Machine-learning estimates, not calculations

| compound | space group | system | method | remark | result |
|---|---|---|---|---|---|
| zincblende SiGe | - | Al_Si–In_Ge, an ordered alloy | ML-predicted HSE06 hybrid DFT | shallow levels aren't counted | (0/-1) acceptor level above the valence band 0.18 eV |
| 4H-silicon carbide | - | Ba_Si–P_C | estimated HSE06 hybrid DFT | shallow levels aren't counted | (0/-1) acceptor level above the valence band 1.57 eV |
| monoclinic HZO | Pc | Ca_Zr–Co_i, an ordered alloy | ML-predicted HSE06 hybrid DFT | shallow levels aren't counted | (+1/0) donor level above the valence band 1.9 eV |
| rutile TiO2 | P42/mnm | F on O's site next to interstitial Be | ML-predicted HSE06 hybrid DFT | shallow levels aren't counted | (+3/+1) transition level above the valence band 3.04 eV |